V2CuCaO7 in P21/c by ML-r2SCAN+U → CBM effective mass 15.9 m_e
Sc2Y2TbB4ClO13 in P21/c by ML-DFT-HSE06 → modulus of elasticity in shear 67 GPa